Surrogate-model predictions

Formula  Space group  Case  Functional  Remark  Result
4H-SiC  -  Li–N defect pair (LiC–NSi)  ML-HSE06  shallow levels aren't counted  transition level above valence band (0/-1) 1.53 eV
anatase TiO2  I4_1/amd  Ga–Re defect pair (GaTi–ReTi)  ML-estimated HSE06  shallow levels aren't counted  transition level above valence band (0/-1) 3.62 eV
α-quartz GeO2  P3121  Ga on Ge's site next to Mg on Ge's site  surrogate HSE06  shallow levels aren't counted  transition level above valence band (-2/-3) 4.26 eV
diamond-cubic Ge  -  Pd–F defect pair (Pd_Ge–F_i)  ML-estimated HSE06  -  binding energy (positive if they attract) (Fermi level at the valence band's top) 0.49 eV
InGaZnO4  P2/m  Ca–Ca defect pair (CaGa–CaIn), ordered mixed crystal  surrogate HSE06  -  binding energy (positive if they attract) (Ca_Ga(0) + Ca_In(-1) → Ca_Ga–Ca_In(-1)) 0.17 eV
diamond (C)  -  P–Sc defect pair (PC–ScC)  ML-estimated HSE06  shallow levels aren't counted  transition level above valence band (+1/0) 1.42 eV
wurtzite GaN  -  Be–Be defect pair (Be_i–Be_i)  ML-HSE06  -  binding energy (positive if they attract) (Be_i(+2) + Be_i(+2) + 2 e⁻ → Be_i–Be_i(+2)) -0.2 eV
tetragonal SrTiO3  -  Re–Si defect pair (ReSr–SiTi)  estimated HSE06  -  binding energy (positive if they attract) (Re_Sr(+4) + Si_Ti(0) → Re_Sr–Si_Ti(+4)) 0.17 eV